Estimates for ideal, clean interfaces

ML-predicted r2SCAN+rVV10 run on ZrC(100) deposited on MnSb(10-10) finished: work of interfacial separation = 1.59 J/m^2
ML-predicted r2SCAN+rVV10 run on Cmcm NbB(111) on P63/m LaBr3(11-20) (remark: this method failed a lab check: work of separation) finished: work of interfacial separation = 0.78 J/m^2
ML-predicted r2SCAN+rVV10 run on WC(10-10) deposited on ScF3(100) (remark: this method failed a lab check: work of separation) finished: work of interfacial separation = 0.45 J/m^2
ML-predicted r2SCAN+rVV10 run on SrMg2As2(0001) deposited on GaP(111)A finished: work of interfacial separation = 1.09 J/m^2